Machine-learning estimates, not calculations

ML-estimated r2SCAN+rVV10 predicts that R$\bar{3}$m YOF(0001) on top of Pnnm RuSb$_2$(010) has an interfacial work of separation of 0.28 J/m². ML-estimated r2SCAN+rVV10 predicts that P6$_3$/mmc Co(0001) on top of Pm$\bar{3}$m FeNi$_3$(100) has an interfacial work of separation of 4.92 J/m². ML-estimated r2SCAN+rVV10 gives Pnma IrSi(010) on top of R$\bar{3}$m B$_6$As(0001) (remark: this method failed a lab check: work of separation) an interfacial work of separation of 3.96 J/m². ML-estimated r2SCAN+rVV10 predicts that Pm$\bar{3}$n Cr$_3$Si(110) on top of P6$_3$/m Nb$_3$Te$_4$(10$\bar{1}$0) has an interfacial work of separation of 3.01 J/m². ML-estimated r2SCAN+rVV10 predicts that Cmcm AgCuS(001) on top of P6$_3$mc MgTe(10$\bar{1}$0) has an interfacial work of separation of 0.83 J/m². ML-estimated r2SCAN+rVV10 predicts that Fm$\bar{3}$m PbTe(100) on top of Fm$\bar{3}$m CaF$_2$(111) has an interfacial work of separation of 0.27 J/m². ML-estimated r2SCAN+rVV10 gives Pm$\bar{3}$n W(111) on top of P4/mmm CuAu(110) an interfacial work of separation of 4.2 J/m². ML-estimated r2SCAN+rVV10 gives P6/mmm NbB$_2$(10$\bar{1}$1) on top of Pnma Nb$_2$C(100) an interfacial work of separation of 3.13 J/m². ML-estimated r2SCAN+rVV10 gives Pnma NiSi(111) on top of P$\bar{4}$m2 InGaSb$_2$(001) [zincblende (100)] (remark: this method failed a lab check: work of separation) an interfacial work of separation of 1.74 J/m². ML-estimated r2SCAN+rVV10 gives Fd$\bar{3}$m LiGa(111) on top of Fm$\bar{3}$m Co(111) an interfacial work of separation of 2.45 J/m². ML-estimated r2SCAN+rVV10 gives Fm$\bar{3}$m Al(111) on top of I$\bar{4}$2d SiO$_2$(110) (remark: this method failed a lab check: work of separation) an interfacial work of separation of 1.48 J/m². ML-estimated r2SCAN+rVV10 gives I4/mmm TiGa$_3$(101) on top of I4/mmm NbGa$_3$(001) an interfacial work of separation of 2.74 J/m². ML-estimated r2SCAN+rVV10 gives Fm$\bar{3}$m Ca(111) on top of R$\bar{3}$m Ba$_3$V$_2$O$_8$(0001) (remark: this method failed a lab check: work of separation) an interfacial work of separation of 0.71 J/m². ML-estimated r2SCAN+rVV10 predicts that Pm$\bar{3}$n Mo$_3$Ga(110) on top of I4/mmm Sr$_4$P$_2$O(001) (remark: this method failed a lab check: work of separation) has an interfacial work of separation of 2.04 J/m². ML-estimated r2SCAN+rVV10 predicts that Pm$\bar{3}$m LaZn(100) on top of Pnma PtGe(011) has an interfacial work of separation of 2.75 J/m². ML-estimated r2SCAN+rVV10 gives Pm$\bar{3}$m ScPt(110) on top of I4/mmm Sr$_2$ZnN$_2$(001) (remark: this method failed a lab check: work of separation) an interfacial work of separation of 1.16 J/m². ML-estimated r2SCAN+rVV10 gives Pm-3m MgAu(100) on C2/m Pt3Si(11-1) an interfacial work of separation of 3.03 J/m². ML-estimated r2SCAN+rVV10 gives Cmmm Nb$_5$B$_6$(010) on top of Pnma Pt$_3$Ge$_2$(100) an interfacial work of separation of 4.39 J/m². ML-estimated r2SCAN+rVV10 gives P4/mmm MnPd(110) on top of P4/nmm LaOF(101) (remark: this method failed a lab check: work of separation) an interfacial work of separation of 1.23 J/m². ML-estimated r2SCAN+rVV10 gives Fm$\bar{3}$m PaN(100) on top of P$\bar{3}$1c Ti$_3$O(10$\bar{1}$0) an interfacial work of separation of 3.77 J/m². ML-estimated r2SCAN+rVV10 predicts that P$\bar{3}$1m Ta$_2$N(10$\bar{1}$0) on top of P4$_2$/mnm MgTa$_2$O$_6$(101) (remark: this method failed a lab check: work of separation) has an interfacial work of separation of 2.22 J/m². ML-estimated r2SCAN+rVV10 gives P-31c Ti3O(0001) on P-3m1 BaMg2P2(0001) (remark: this method failed a lab check: work of separation) an interfacial work of separation of 1.89 J/m². ML-estimated r2SCAN+rVV10 predicts that P6/mmm YGa$_2$(0001) on top of Fm$\bar{3}$m Cu(100) has an interfacial work of separation of 2.53 J/m². ML-estimated r2SCAN+rVV10 gives P6$_3$/m Nb$_3$Se$_4$(10$\bar{1}$0) on top of R$\bar{3}$c AlF$_3$(10$\bar{1}$4) (remark: this method failed a lab check: work of separation) an interfacial work of separation of 0.75 J/m².